Estimated by a model fitted to DFT

{"compound": "Al2O3", "space_group": "R-3c", "system": "As_O bound to a nearest-neighbour O vacancy with charge +1, corundum", "method": "surrogate r2SCAN", "migration barrier [eV]": 2.78}
{"compound": "wurtzite GaN", "system": "nearest-neighbor pair of Sr in place of one Ga atom and a Be atom occupying a Ga site", "method": "ML-predicted HSE06", "remark": "shallow levels aren't counted", "ε(+1/0) − E_V [eV]": 0.37}
{"compound": "polar orthorhombic HfO2", "system": "S_O-Y_Hf complex", "method": "ML-estimated HSE06", "complex binding energy with E_F at the conduction band's bottom [eV]": -0.02}
{"compound": "bulk hexagonal BN", "system": "interstitial Re with charge +3", "method": "estimated HSE06", "migration enthalpy [eV]": 0.99}
{"compound": "wurtzite BeO", "system": "1NN complex of an interstitial N atom with a vacant O site", "method": "estimated HSE06", "remark": "shallow levels aren't counted", "E(+4/+3) − E_VBM [eV]": 0.03}
{"compound": "4H-SiC", "space_group": "P63mc", "system": "Sn on C's site next to a vacancy of Si", "method": "ML-HSE06", "remark": "shallow levels aren't counted", "-1/-2 ionization level above the VBM [eV]": 2.42}
{"compound": "CaF2", "space_group": "Fm-3m", "system": "vacancy-mediated Mo_Ca (V_Ca partner) [-1], fluorite-type", "method": "surrogate r2SCAN", "rate-limiting migration barrier [eV]": 2.57}
{"compound": "β-Ga2O3", "system": "Re_Ga substitutional defect and an interstitial H atom on neighbouring sites", "method": "ML-estimated HSE06", "complex binding energy for total charge +4 [eV]": -1.06}
{"compound": "bulk 2H-MoS2", "system": "zirconium replacing a molybdenum atom beside manganese at a molybdenum site", "method": "ML-predicted HSE06", "association energy for Mn_Mo(+1) + Zr_Mo(-2) → Mn_Mo–Zr_Mo(-1) [eV]": 0.85}
{"compound": "low quartz (SiO2)", "system": "nearest-neighbor pair of an extra, interstitial hydrogen atom and interstitial copper", "method": "surrogate HSE06", "pair binding energy at total charge -2 [eV]": -0.35}
{"compound": "zinc-blende InP", "system": "La_In-Sn_In pair", "method": "ML-estimated HSE06", "E_B (neutral) [eV]": 0.03}
{"compound": "C", "space_group": "Fd-3m", "system": "Fe(i) with charge +3, diamond-cubic", "method": "surrogate HSE06", "migration enthalpy [eV]": 1.91}
{"compound": "Hf0.5Zr0.5O2 in hafnia's polar orthorhombic form, with Hf and Zr in alternate (001) planes", "system": "vacancy left by a missing O atom in the first coordination shell of the N interstitial", "method": "ML-estimated HSE06", "remark": "shallow levels aren't counted", "transition level above valence band (+1/0) [eV]": 4.06}
{"compound": "TaN", "space_group": "P-6m2", "system": "vacancy-mediated Cr_N (V_N partner), WC-type", "method": "ML-predicted r2SCAN", "migration barrier [eV]": 4.77}
{"compound": "rhombohedral LaAlO3", "system": "Mg on La's site next to Zr on Al's site", "method": "ML-predicted HSE06", "binding energy (positive if they attract) (Mg_La(+1) + Zr_Al(+1) → Mg_La–Zr_Al(+2)) [eV]": 0.25}
{"compound": "wurtzite AlN", "system": "nearest-neighbour configuration of Ca on the Al sublattice and P occupying one N site", "method": "estimated HSE06", "binding energy (positive if they attract) (Ca_Al(0) + P_N(+1) → Ca_Al–P_N(+1)) [eV]": 1.3}
{"compound": "orthorhombic Si2N2O", "system": "nearest-neighbour configuration of a single Al atom replacing Si and a single Fe interstitial", "method": "ML-estimated HSE06", "remark": "shallow levels aren't counted", "0/-1 level relative to the VBM [eV]": 4.32}
{"compound": "crystalline InGaZnO4, with Ga and Zn ordered in rows", "system": "Al in place of one Ga atom paired with a La atom occupying an In site", "method": "ML-HSE06", "remark": "shallow levels aren't counted", "transition level above valence band (+1/0) [eV]": 0.16}